Estimates, from a fitted model

# ML-estimated band gap [eV]; ML-estimated Debye temperature [K]; ML-estimated T_m [kelvin]; ML-estimated formation enthalpy [eV/atom]
BeLi$_{2}$Si: 1.0, 670, 1249, -0.24
Rb2ZnSe2: 3.4, 170, 1094, -1.23
ClHf2HoO5: 5.0, 380, 2412, -3.65
rubidium lithium yttrium chloride Rb$_{2}$LiYCl$_{6}$: 7.2, 220, 962, -2.46
Sr3Si1.7Ge0.3As4: 1.3, 280, 1542, -0.91
Sc0.77Ho0.23BO3: 6.2, 610, 1821, -3.37
Cu0.95Au0.05AlCl4: 4.1, 190, 505, -1.48
CBr2F2: 5.4, 140, 221, -0.83
potassium cadmium iodide K$_{4}$CdI$_{6}$: 4.1, 120, 749, -1.45
CuO11V4: 1.6, 450, 1095, -2.14
KO$_{8}$S$_{2}$Tb: 7.4, 360, 1169, -2.37
barium strontium telluride BaSr$_{2}$Te$_{3}$ (P$\bar{3}$m1, trigonal): 3.3, 190, 1858, -1.99
MgO$_{0.97}$S$_{0.03}$: 7.4, 920, 2812, -3.09
Mn0.95B0.05I2: 4.2, 130, 832, -0.74
lutetium terbium vanadium oxide Lu$_{0.21}$Tb$_{0.79}$VO$_{4}$ (I4$_{1}$/amd, tetragonal): 3.6, 410, 2024, -3.17
Ba3V2(SiO4)4: 3.0, 420, 1610, -3.10
AlKO$_{4}$Pd: 2.0, 380, 1403, -1.90
Ag$_{2}$GeS$_{1.8}$O$_{0.2}$Se: 1.7, 190, 897, -0.32
CsCuZrSe$_{2.85}$S$_{0.15}$: 0.9, 190, 1335, -1.30
strontium lutetium aluminum oxide Sr$_{2.97}$Lu$_{0.03}$Al$_{2}$O$_{6}$: 5.4, 480, 1941, -3.34
sodium zinc cadmium arsenide NaZn$_{0.92}$Cd$_{0.08}$As: 1.1, 260, 1144, -0.50
BEu$_{2}$O$_{16}$RbSi$_{6}$: 4.2, 460, 1543, -3.16
PI$_{2.9}$Cl$_{0.1}$: 2.5, 110, 347, -0.15
BaAl2Pd2Se6: 1.6, 190, 1269, -1.03
KCa(BO2)3: 6.1, 440, 1273, -2.83
PrH$_{2.85}$Ag$_{0.15}$C$_{3}$O$_{6}$: 3.9, 330, 745, -1.52
Sb$_{0.98}$Ge$_{0.02}$TeRh: 0.45, 300, 1558, -0.55
Tl3DyTe3: 0.71, 130, 1049, -0.72
Ge0.9Sn0.1S: 1.5, 260, 817, -0.35
Rb3As0.19Tb1.81Cl9: 5.0, 180, 1001, -2.39
La0.38Y0.62H3: 2.3, 460, 1325, -0.62
As$_{2}$Mg$_{2}$Sr: 1.7, 350, 1755, -1.08